In4Ir5Sn in #123 was studied in ML-r²SCAN, where its colour CIELAB (L*) equals 74.5.

Within ML-r²SCAN, V3Co3Ga2 in #224 is found to have a colour CIELAB (L*) of 81.3.

Pr2Pt2In in #127 was studied in ML-r²SCAN, where its colour CIELAB (L*) equals 74.2.

La6Zn4P8Pt3Rh in #166 was studied in ML-r²SCAN, where its colour CIELAB (L*) equals 68.7.

Li2TaO3 in #139 was studied in ML-r²SCAN, where its colour CIELAB (L*) equals 66.5.

Within ML-r²SCAN, RhMo2Ga8 in #12 is found to have a colour CIELAB (L*) of 75.2.

Ca6ZnIn17Pd3 in #123 was studied in ML-r²SCAN, where its colour CIELAB (L*) equals 87.9.

Within ML-r²SCAN, Sc4As2SeO in #10 is found to have a colour CIELAB (L*) of 61.5.

Within ML-r²SCAN, LaNbGe in Pnma is found to have a colour CIELAB (L*) of 76.6.

Within ML-r²SCAN, Mg2ZnSi2Mo in #139 is found to have a colour CIELAB (L*) of 73.6.

Sr3Mg2Al12Ga4 in #65 was studied in ML-r²SCAN, where its colour CIELAB (L*) equals 85.5.

Within ML-r²SCAN, ZrNiZn4 in #51 is found to have a colour CIELAB (L*) of 78.0.

Within ML-r²SCAN, Al8GaSbRh10 in #70 is found to have a colour CIELAB (L*) of 72.4.

Within ML-r²SCAN, Y2La5InGe2 in #127 is found to have a colour CIELAB (L*) of 77.6.

Ba6NiGe2 in #162 was studied in ML-r²SCAN+rVV10, where its colour CIELAB (L*) equals 69.9.

Within ML-r²SCAN, BaSc2YIr in #123 is found to have a colour CIELAB (L*) of 74.9.

Within ML-r²SCAN+rVV10, Ba2InScN in P21/m is found to have a colour CIELAB (L*) of 67.6.

Within ML-r²SCAN, TiCu2Au in Fm-3m is found to have a colour CIELAB (L*) of 73.3.

Within ML-r²SCAN, Y3Sc2Si3Pd4 in P-1 is found to have a colour CIELAB (L*) of 74.4.

Within ML-r²SCAN, FeSi4 in #87 is found to have a colour CIELAB (L*) of 77.1.

Ti3Rh2Ru in P4/mmm was studied in ML-r²SCAN, where its colour CIELAB (L*) equals 75.1.

Ag2Cu9Ga in #123 was studied in ML-r²SCAN, where its colour CIELAB (L*) equals 86.9.

Within ML-r²SCAN, Ni3Ir2B2 in #12 is found to have a colour CIELAB (L*) of 80.9.

Within ML-r²SCAN, Sm2MoAuC in P2/m is found to have a colour CIELAB (L*) of 75.4.

BaCu3Si3 in #59 was studied in ML-r²SCAN, where its colour CIELAB (L*) equals 78.3.

Within ML-r²SCAN, Ca2PdV in #38 is found to have a colour CIELAB (L*) of 77.8.

Within ML-r²SCAN, NaTa4O8 in #8 is found to have a colour CIELAB (L*) of 53.7.

Within ML-r²SCAN, La8Pt2In in #12 is found to have a colour CIELAB (L*) of 84.2.

Ba7TeSe5 in #63 was studied in ML-r²SCAN+rVV10, where its colour CIELAB (L*) equals 42.2.

Within ML-r²SCAN, Zr3Ti4Al13 in #123 is found to have a colour CIELAB (L*) of 78.0.

Y5VGa2CuIr3 in #194 was studied in ML-r²SCAN, where its colour CIELAB (L*) equals 75.9.

HfV2Ge2 in #139 was studied in ML-r²SCAN, where its colour CIELAB (L*) equals 77.5.